Learned estimates of DFT results for possibly hypothetical materials (not first-principles results)

Mg₇Mn₉HIr₁₄O₄₆ in P2₁/c, #14 was studied in ML-r²SCAN+U (remark: without LO-TO splitting), where its maximum zone-center phonon frequency (no LO-TO splitting) equals 975 cm⁻¹.
CaSnGeO₅ in C2/c, #15 was studied in ML-DFT-r2SCAN (remark: without LO-TO splitting), where its maximum zone-center phonon frequency (no LO-TO splitting) equals 850 cm⁻¹.
Ba₂HOI in Cmme, #67 was studied in ML-DFT-HSE06 (remark: without LO-TO splitting), where its maximum zone-center phonon frequency (no LO-TO splitting) equals 1151 cm⁻¹.
Cu5Hg3Bi3Sb3As2 in Cmmm was studied in ML-DFT-r2SCAN (remark: without LO-TO splitting), where its maximum zone-center phonon frequency (no LO-TO splitting) equals 223 cm⁻¹.
Within ML-DFT-r2SCAN, Na₅GaS₄ in Cmc2₁, #36 (remark: without LO-TO splitting) is found to have a maximum zone-center phonon frequency (no LO-TO splitting) of 354 cm⁻¹.
Ag₂CdSiO₄ in I-4, #82 was studied in ML-DFT-r2SCAN (remark: without LO-TO splitting), where its maximum zone-center phonon frequency (no LO-TO splitting) equals 875 cm⁻¹.
Within ML-r²SCANh, OsAsS in P2₁, #4 (remark: without LO-TO splitting) is found to have a maximum zone-center phonon frequency (no LO-TO splitting) of 449 cm⁻¹.
Al₂Si₄O₁₀(O₂) in P-1, #2 was studied in ML-r²SCAN+rVV10 (remark: without LO-TO splitting), where its maximum zone-center phonon frequency (no LO-TO splitting) equals 1187 cm⁻¹.
CoS₂ (cobalt disulfide) in Immm, #71 was studied in ML-DFT-r2SCAN (remark: without LO-TO splitting), where its maximum zone-center phonon frequency (no LO-TO splitting) equals 429 cm⁻¹.
Within ML-r²SCAN+rVV10, ordered Hg₀.₅Cd₀.₅Se in P-4m2, #115 (remark: without LO-TO splitting) is found to have a maximum zone-center phonon frequency (no LO-TO splitting) of 181 cm⁻¹.
Within ML-DFT-r2SCAN, SrTaVO₆ in P3, #143 (remark: without LO-TO splitting) is found to have a maximum zone-center phonon frequency (no LO-TO splitting) of 810 cm⁻¹.
Hf₂Mg₃In₂Se₁₁ in P2₁, #4 was studied in ML-r²SCAN+rVV10 (remark: without LO-TO splitting), where its maximum zone-center phonon frequency (no LO-TO splitting) equals 290 cm⁻¹.
MgSi(BO3)2 in R-3 was studied in ML-DFT-r2SCAN (remark: without LO-TO splitting), where its maximum zone-center phonon frequency (no LO-TO splitting) equals 1271 cm⁻¹.
H₄Si₂C₂OF₂ in Imm2, #44 was studied in ML-r²SCAN+rVV10 (remark: without LO-TO splitting), where its maximum zone-center phonon frequency (no LO-TO splitting) equals 3198 cm⁻¹.
Ca2Y6MgS12 in R3m was studied in ML-r²SCAN+rVV10 (remark: without LO-TO splitting), where its maximum zone-center phonon frequency (no LO-TO splitting) equals 356 cm⁻¹.
AsVO₅ in Cc, #9 was studied in ML-r²SCAN+U+rVV10 (remark: without LO-TO splitting), where its maximum zone-center phonon frequency (no LO-TO splitting) equals 1034 cm⁻¹.
LaZn₂ in P6/mmm, #191 was studied in ML-DFT-r2SCAN (remark: without LO-TO splitting), where its maximum zone-center phonon frequency (no LO-TO splitting) equals 169 cm⁻¹.
Sr₅Bi₃ in P6₃/mcm, #193 was studied in ML-DFT-r2SCAN (remark: without LO-TO splitting), where its maximum zone-center phonon frequency (no LO-TO splitting) equals 152 cm⁻¹.
Within ML-r²SCANh, ordered BaHf₀.₇₅Ti₀.₂₅O₃ in I4mm, #107 (remark: without LO-TO splitting) is found to have a maximum zone-center phonon frequency (no LO-TO splitting) of 792 cm⁻¹.
Within ML-DFT-r2SCAN, SrMnTeSe₆ in P312, #149 (remark: without LO-TO splitting) is found to have a maximum zone-center phonon frequency (no LO-TO splitting) of 243 cm⁻¹.
BaTa₃V₂Cu₃O₁₆ in P2₁/c, #14 was studied in ML-DFT-r2SCAN (remark: without LO-TO splitting), where its maximum zone-center phonon frequency (no LO-TO splitting) equals 934 cm⁻¹.
CrCo₉Si₃B in Pbam, #55 was studied in ML-DFT-r2SCAN (remark: without LO-TO splitting), where its maximum zone-center phonon frequency (no LO-TO splitting) equals 592 cm⁻¹.
Gd(O₂)₂ in P-1, #2 was studied in ML-PBE0 (remark: without LO-TO splitting), where its maximum zone-center phonon frequency (no LO-TO splitting) equals 1483 cm⁻¹.
Within ML-r²SCAN+rVV10, NaAs2Se4 in P-1 (remark: without LO-TO splitting) is found to have a maximum zone-center phonon frequency (no LO-TO splitting) of 285 cm⁻¹.
NaNiVO₄ in P-1, #2 was studied in ML-r²SCAN+U (remark: without LO-TO splitting), where its maximum zone-center phonon frequency (no LO-TO splitting) equals 912 cm⁻¹.
Nb2B in Pnma was studied in ML-DFT-r2SCAN (remark: without LO-TO splitting), where its maximum zone-center phonon frequency (no LO-TO splitting) equals 604 cm⁻¹.
Within ML-DFT-r2SCAN, NaSrInF₆ in P-31c, #163 (remark: without LO-TO splitting) is found to have a maximum zone-center phonon frequency (no LO-TO splitting) of 497 cm⁻¹.
Within ML-DFT-r2SCAN, Ba₃Ga₃N₅ in P-1, #2 (remark: without LO-TO splitting) is found to have a maximum zone-center phonon frequency (no LO-TO splitting) of 666 cm⁻¹.
Within ML-r²SCAN+rVV10, Ag₂BeSnSe₂S₂ in Fmm2, #42 (remark: without LO-TO splitting) is found to have a maximum zone-center phonon frequency (no LO-TO splitting) of 512 cm⁻¹.
Within ML-DFT-r2SCAN, Cr₃CoB₃ in Cmcm, #63 (remark: without LO-TO splitting) is found to have a maximum zone-center phonon frequency (no LO-TO splitting) of 787 cm⁻¹.
Ca₂RhSbO₆ in P-1, #2 was studied in ML-r²SCAN0 (remark: without LO-TO splitting), where its maximum zone-center phonon frequency (no LO-TO splitting) equals 747 cm⁻¹.
ScSbS₃ in R3m, #160 was studied in ML-DFT-r2SCAN (remark: without LO-TO splitting), where its maximum zone-center phonon frequency (no LO-TO splitting) equals 329 cm⁻¹.